Formula, Space group, Case, Theory, Remark, Result
C18H14Bi, C2/c, -, ML-r²SCAN+rVV10, -, mass density 2.16 g/cm³
C10H10F6Se2Ti, Ibam, -, ML-r²SCAN + SOC, -, spin-splitting coefficient αVB 0.0000 eV Å
BaLa2Si6, P6/mmm, -, ML-r2SCAN, -, net magnetic moment μ 0.000 μB per atom
Rb2BaPuO4, P1, -, ML-r2SCAN, -, density-of-states mass md* for holes 7.7 mₑ
La4Y2O9, C2/m, La on Y's site, ML-DD-RSH-CAM, further charges may be stable, (-1/0) thermodynamic transition level below the conduction band edge 0.54 eV
Zn3MnGa8O16, P-4m2, -, ML-r²SCAN+U, -, electron eff. mass (ab plane) 0.274 mₑ
RbNpP2O8, C2/m, -, ML-r²SCAN shifted to the HSE06 gap, -, refractive index n (λ = 589 nm) 1.74
YTiNSe, P-6m2, -, ML-r2SCAN, -, predicted fundamental gap including spin–orbit effects 0.01 eV
SrIrPdMg2, P4/nmm, -, ML-r2SCAN, -, reflectivity at 550 nm 57.2 %
NdAu2Sb2, P4/nmm, "neutral Sb vacancy defect (Vac_Sb), Sb-rich", ML-r2SCAN, -, formation energy of the unrelaxed defect 0.97 eV
Cu3Au4Ga, Cmmm, -, ML-r2SCAN, -, solar absorptivity of the opaque material 23.3 %
BiGe2TaO8, C2/m, -, ML-r²SCAN shifted to the HSE06 gap, -, refractive index n (λ = 589 nm) 2.09
langasite-type Ba3Zn3(TeO6)(PO4)2, -, -, ML-r2SCAN, -, phonon free energy at 1000 K -233 meV per atom
YSrB5O10, P2_1/c, (010) surface, ML-r2SCAN, -, position of filled surface states above the valence band edge 0.83 eV
C14F14N2Na2O5, Pc, -, ML-r²SCAN+rVV10 shifted to the HSE06 gap, -, optical absorption edge at 10 μm⁻¹ (direct transitions only) 3.86 eV
Fe2Ge2O7, C2/m, -, ML-r2SCAN, -, average longitudinal optical (LO) phonon energy 63.8 meV
GaC4S2H4Cl3, C2/c, -, ML-r²SCAN+rVV10, -, phonon free energy at 1000 K -106 meV per atom
orthorhombic Na2PtO2(011) covered by α-GaF3(01-12), -, -, ML-r²SCAN+rVV10 with HSE06 band edges, -, conduction-band offset (film minus the substrate) -1.95 eV
Zr6Mn5Sn9Ir2, P3m1, -, ML-r2SCAN, -, Debye characteristic temperature 302 K
Ru2MnGa, P4/mmm, -, ML-r2SCAN, -, g(EF) 0.552 per eV per atom
neodymium triformate (Nd(HCO2)3), R3m, "neutral Nd vacancy defect (Vac_Nd), Nd-rich", ML-r2SCAN, 4f moments left out, total moment difference (final − initial) 1.33 μ_B
V2Cu3Sb4, P6_3/mmc, -, ML-r2SCAN, -, phonon free energy at 298 K -35 meV per atom
C3H13Cl2V3OPt, P-1, -, ML-r²SCAN+rVV10 shifted to the HSE06 gap, -, optical absorption edge at 10 μm⁻¹ (direct transitions only) 3.58 eV
Sr5Sb3, P6_3/mcm, -, ML-r²SCAN+rVV10, -, ρλ 569 ×10⁻¹⁶ Ω m²
ScCu2Pd3, Immm, -, ML-r2SCAN, -, imaginary part of the interband dielectric function at 5 eV 7.15
Mg2SrS3, Cc, -, ML-r²SCAN+rVV10, -, specific heat capacity at constant volume cV (T = 298 K) 0.577 J/g·K
NbCu15Sn6Mo2P12, P3m1, -, ML-r2SCAN, -, "ωp,min 1.62 eV"
HfFeSi3, P-1, -, ML-r2SCAN, -, square root of the mean-square Fermi velocity 2.92 ×10⁵ m/s
K3Ag3I5Br, Cmmm, -, ML-r²SCAN + SOC, -, conduction band spin-splitting energy 0.0 meV
NiAlGe2, P-42m, -, ML-r2SCAN, -, reflectivity at 633 nm 55.1 %
CuNi(SeO4)2, C2/m, -, ML-r²SCAN+U, -, valence-band separation Ev1 − Ev2 within the VBM spin channel 0.292 eV
PdSn on GaN(0001), -, -, ML-r²SCAN with HSE06 band edges, this method failed a lab check, ΦBp 2.12 eV